Learned estimates of DFT results for materials that may not exist

Calculations on the interchange of one Ni atom and one Pd atom in tetragonal Ni<sub>2</sub>Pd<sub>3</sub> (I4/mmm) (charge: 0) with ML-r²SCAN yield a total energy change on exchanging the positions of two nearby atoms of 0.14 eV.
With ML-r2SCAN+U, we obtain for the interchange of one Mg atom and one Ir atom in trigonal MgFeIrO<sub>6</sub> (P-31c) (charge: 0) a total energy change on exchanging the positions of two nearby atoms of 1.40 eV.
Calculations on the interchange of one Te atom and one Zn atom in orthorhombic ZnMoTeO<sub>6</sub> (P2<sub>1</sub>2<sub>1</sub>2) (charge: 0) with ML-r2SCAN+rVV10 yield a total energy change on exchanging the positions of two nearby atoms of 2.19 eV.
Calculations on the interchange of one Ga atom and one Ge atom in trigonal SrGa<sub>2</sub>Ge<sub>2</sub> (P-3m1) (charge: 0) with ML-r²SCAN yield a total energy change on exchanging the positions of two nearby atoms of 0.78 eV.
Calculations on the interchange of one Al atom and one As atom in monoclinic BaAl<sub>2</sub>As<sub>2</sub> (Cm) (charge: 0) with ML-r²SCAN yield a total energy change on exchanging the positions of two nearby atoms of 2.61 eV.
With ML-r²SCAN, we obtain for the interchange of one As atom and one Si atom in hexagonal Si<sub>3</sub>As<sub>4</sub> (P6<sub>3</sub>/m) (charge: 0) a total energy change on exchanging the positions of two nearby atoms of 1.82 eV.
Calculations on the interchange of one Sr atom and one Ca atom in monoclinic SrCa<sub>4</sub>P<sub>8</sub> (C2/m) (charge: 0) with ML-r²SCAN yield a total energy change on exchanging the positions of two nearby atoms of 0.18 eV.
With ML-r²SCAN, we obtain for Ga and Si on each other's sites in Sr3Ga3TaSi2O14 (P321) (charge: 0) a total energy change on exchanging the positions of two nearby atoms of 1.04 eV.
Calculations on the interchange of one La atom and one Sr atom in orthorhombic SrLa<sub>4</sub>Sb<sub>5</sub> (Immm) (charge: 0) with ML-r2SCAN+rVV10 yield a total energy change on exchanging the positions of two nearby atoms of -0.09 eV.
With ML-r2SCAN+rVV10, we obtain for the interchange of one Ge atom and one Ga atom in tetragonal Ga<sub>2</sub>GeS (I-42d) (charge: 0) a total energy change on exchanging the positions of two nearby atoms of 1.32 eV.
Calculations on Sc and Ba on each other's sites in Ba2Sc2O5 (R3m) (charge: 0) with ML-r²SCAN yield a total energy change on exchanging the positions of two nearby atoms of 2.55 eV.
Calculations on the interchange of one Ti atom and one P atom in orthorhombic Ti<sub>3</sub>SiP (Pnma) (charge: 0) with ML-r²SCAN yield a total energy change on exchanging the positions of two nearby atoms of 4.60 eV.
Calculations on the interchange of one Ag atom and one Cu atom in orthorhombic Sr<sub>2</sub>CuAg (Amm2) (charge: 0) with ML-r²SCAN yield a total energy change on exchanging the positions of two nearby atoms of 0.00 eV.
With ML-r²SCAN, we obtain for Y and W on each other's sites in Y3WO6(BO3) (P63) (charge: 0) a total energy change on exchanging the positions of two nearby atoms of 3.98 eV.
With ML-r²SCAN, we obtain for the interchange of one Mo atom and one P atom in orthorhombic molybdenum diphosphide (MoP<sub>2</sub>) (Cmc2<sub>1</sub>) (charge: 0) a total energy change on exchanging the positions of two nearby atoms of 4.91 eV.
Calculations on the interchange of one Zn atom and one Dy atom in orthorhombic DyUZn<sub>6</sub> (Pmm2) (charge: 0) with ML-r²SCAN yield a total energy change on exchanging the positions of two nearby atoms of 1.55 eV.
With ML-r²SCAN, we obtain for the interchange of one Ge atom and one Si atom in triclinic ordered NGe<sub>0.125</sub>Si<sub>0.875</sub> (P-1) (charge: 0) a total energy change on exchanging the positions of two nearby atoms of -0.01 eV.
Calculations on the interchange of one La atom and one Mn atom in tetragonal La<sub>2</sub>MnSb<sub>4</sub> (P-4m2) (charge: 0) with ML-r²SCAN yield a total energy change on exchanging the positions of two nearby atoms of 2.56 eV.
With ML-r2SCAN+rVV10, we obtain for the interchange of one Bi atom and one Se atom in tetragonal SeBi (P4/nmm) (charge: 0) a total energy change on exchanging the positions of two nearby atoms of 0.78 eV.
Calculations on the interchange of one Sb atom and one Sc atom in rhombohedral SbSc<sub>5</sub>Zn<sub>4</sub> (R-3) (charge: 0) with ML-r²SCAN yield a total energy change on exchanging the positions of two nearby atoms of 2.63 eV.
Calculations on the interchange of one Sb atom and one N atom in cubic Ta<sub>4</sub>Sb<sub>3</sub>N (Pm-3m) (charge: 0) with ML-r²SCAN yield a total energy change on exchanging the positions of two nearby atoms of 3.34 eV.
With ML-r2SCAN+rVV10, we obtain for As and Ni on each other's sites in NiBe16Si16As32 (P2) (charge: 0) a total energy change on exchanging the positions of two nearby atoms of 2.74 eV.
With ML-r²SCAN, we obtain for Au and Ca on each other's sites in Ca2La6AsAu13 (P1) (charge: 0) a total energy change on exchanging the positions of two nearby atoms of 1.25 eV.
Calculations on Sb and La on each other's sites in La2SbAs3 (P4/mmm) (charge: 0) with ML-r²SCAN yield a total energy change on exchanging the positions of two nearby atoms of 2.02 eV.
With ML-r²SCAN, we obtain for the interchange of one Ni atom and one O atom in monoclinic Nd<sub>2</sub>NiGeO<sub>6</sub> (P2<sub>1</sub>/c) (charge: 0) a total energy change on exchanging the positions of two nearby atoms of 7.77 eV.
With ML-r²SCAN, we obtain for the interchange of one Au atom and one Ge atom in trigonal Fe<sub>2</sub>Au<sub>2</sub>Ge (P-3m1) (charge: 0) a total energy change on exchanging the positions of two nearby atoms of 0.45 eV.
Calculations on the interchange of one Ni atom and one Ti atom in cubic TiNi<sub>3</sub> (Pm-3m) (charge: 0) with ML-r²SCAN yield a total energy change on exchanging the positions of two nearby atoms of 2.15 eV.
With ML-r²SCAN, we obtain for the interchange of one Ir atom and one Ni atom in orthorhombic PuNi<sub>2</sub>Ir (Pmma) (charge: 0) a total energy change on exchanging the positions of two nearby atoms of 0.31 eV.
With ML-r2SCAN+rVV10, we obtain for the interchange of one Tl atom and one Hf atom in rhombohedral TlHf<sub>4</sub>S<sub>8</sub> (R-3m) (charge: 0) a total energy change on exchanging the positions of two nearby atoms of 2.17 eV.
With ML-r²SCAN, we obtain for C and H on each other's sites in C16H18O4 (P21/c) (charge: 0) a total energy change on exchanging the positions of two nearby atoms of 1.32 eV.
With ML-r²SCAN, we obtain for the interchange of one La atom and one Se atom in monoclinic La<sub>3</sub>ONSe<sub>2</sub> (C2/m) (charge: 0) a total energy change on exchanging the positions of two nearby atoms of 6.85 eV.
Calculations on the interchange of one Pd atom and one Si atom in monoclinic Pd<sub>6</sub>Si<sub>5</sub> (P2<sub>1</sub>/m) (charge: 0) with ML-r²SCAN yield a total energy change on exchanging the positions of two nearby atoms of 1.43 eV.